Estimates, from a fitted model

Each compound, then its ML-estimated fundamental band gap [electron volts]
Ge2Cr3Tl2S8 is 1.05
CsPbCl₁.₈₈Br₁.₁₂ is 2.71
GaTa₃.₂Nb₀.₈Se₈ is 0.04
As₀.₇K₂.₈Se₀.₃ is 1.02
Li0.35Zn0.5Ge1.5Ga0.65N3 is 3.30
AlNiNd₃Se₇ is 1.39
Rb₂Pt₀.₃Pd₀.₇Se₂ is 1.40
Bi₂Cd₃S₇ is 1.51
PdAl₂Rb₂Cl₁₂ is 2.18
ZnSeBr₆ is 2.51
Al₂SiS₄O is 4.60
Cu₁.₉₆Li₀.₀₄SiS₂Se is 2.33
YNb₀.₈₅Ta₀.₁₅O₄ is 4.56
InP₀.₉Sb₀.₁ is 1.12
P2₁/c Ca₀.₀₄Sr₀.₉₆CrO₄ is 2.44
MgAg2SnSe4 is 1.53
Bi4Cl3ISe0.08O3.92 is 2.12
MnAl4ZnTe8 is 2.07
Pnma Dy2Se3 is 1.91
K₁₄As₄Pb₆O₂₃ is 3.41
NiGa₂Li₂TeS₇ is 1.85
Cd3S2MoO10 is 3.92
Pt₃Cd₂K₆Se₈ is 1.69
VMoS4 is 0.86
BiFeAs₂O₆ is 2.05
Pt₀.₈Pd₀.₂Br₂ is 1.53
SrZn₀.₉Cu₀.₁O₂ is 2.77
Sr₁.₀₈₇₂Ba₀.₇₂₄₈H₂.₆₁₈Br is 3.21
EuTlTe₂ is 0.76
RbCe2CuSe4 is 1.55
NiCaSO is 1.25
Cd2AgBiS4 is 1.47